ML-r²SCAN gives Y2Al3Cu9Bi4 (space group Fmmm) a formation energy per atom of -0.21 eV per atom.

ML-r²SCAN predicts that La₃Ru₂Ag₃ (space group #12) has a formation energy per atom of -0.26 eV per atom.

ML-r²SCAN+rVV10 with HSE06 band edges gives VIr₃(111) [Pm3̄m]/MgO(100) [Fm3̄m] (remark: this method failed a lab check) a Schottky barrier Φn of 3.58 eV.

ML-r²SCAN predicts that Ba₄IrAu (space group #140) has an estimated band gap of 0.00 eV.

ML-r²SCAN+rVV10 gives Ca(111) on Si3N4(10−10) (β-silicon nitride structure) (remark: this method failed a lab check) an ideal work of separation of 2.71 J/m².

ML-r²SCAN predicts that the interface between TiC and Si(110), with In segregation has an areal energy density of the interface of 0.84 J/m².

ML-HSE06 + spin-orbit coupling gives the GaSb/MgSSe (81.25% Se) heterojunction, coherently strained to (001)-oriented In₀.₈₇₅Al₀.₁₂₅As (remark: this method failed a lab check) a conduction band lineup (MgS₀.₁₈₇₅Se₀.₈₁₂₅ measured from GaSb) of 0.22 eV.

ML-r²SCAN+rVV10 gives amorphous Te₀.₇₂Zr₀.₂₈O₀.₉₂N₀.₇₂ (remark: a learned potential made the glass) an E of 59 GPa.

ML-r²SCAN+rVV10 gives P-3m1 ZrS2(0001) on R-3m NiBr2(0001) (remark: this method failed a lab check) an ideal work of separation of 0.24 J/m².

ML-r²SCAN+rVV10 gives a (0001) slab of Li₆Cd₂O₂(O₂)₃ (space group #187) an ionization potential of 3.82 eV.

ML-r²SCAN gives In₂VPdF₆ (space group #5) an estimated band gap of 0.16 eV.

ML-r²SCAN with HSE06 band edges gives YNi3 on In2AsP(001) (remark: this method failed a lab check) a Schottky barrier Φn of -0.32 eV.

ML-r²SCAN+rVV10 gives amorphous Ta68Nb17Al15 oxide (remark: a learned potential made the glass) a gravimetric density of 6.43 g/cm³.

ML-r²SCAN gives Na₂Au₃Sn₅ (space group #36) a room-temperature resistivity of 53 μΩ·cm.

ML-r²SCAN gives the (101) surface of CaNi2O4 (space group Pnma) a workfunction of 5.72 eV.

ML-r²SCAN gives SnYRh₄In₂ (space group #187) a formation energy per atom of -0.60 eV per atom.